Estimates for ideal, clean interfaces

We ran ML-predicted r2SCAN+rVV10 on Pm-3m SmRh(110) on Pmc21 AlGaN2(100) [wurtzite (11-20)] (remark: this method failed a lab check: work of separation) and found that its work of separation is 2.3 J m-2. We ran ML-predicted r2SCAN+rVV10 on TiSi (210) [Pnma]/Ru (101̄1) [P6₃/mmc] and found that its work of separation is 4.7 J m-2. When PdCu₃ (100) [Pm3̄m]/MnPd (110) [P4/mmm] is calculated with ML-predicted r2SCAN+rVV10, the work of separation is 3.19 J m-2. When ScGe₂ (021) [Cmcm]/Pt₂Si (112) [I4/mmm] is calculated with ML-predicted r2SCAN+rVV10, the work of separation is 2.4 J m-2. When BaMg₂Bi₂ (101̄1) [P3̄m1]/PtS (110) [P4₂/mmc] is calculated with ML-predicted r2SCAN+rVV10, the work of separation is 1.36 J m-2. When Pd₁₃Te₃ (111) [Fd3̄m]/BN (111)B [F4̄3m] is calculated with ML-predicted r2SCAN+rVV10 (remark: this method failed a lab check: work of separation), the work of separation is 2.62 J m-2. When HfRu (110) [Pm3̄m]/Rb₂PtCl₆ (110) [Fm3̄m] is calculated with ML-predicted r2SCAN+rVV10 (remark: this method failed a lab check: work of separation), the work of separation is 1.85 J m-2. We ran ML-predicted r2SCAN+rVV10 on P63/mmc TiSe(10-10) on P3121 GeO2(10-11) (remark: this method failed a lab check: work of separation) and found that its work of separation is 1.46 J m-2.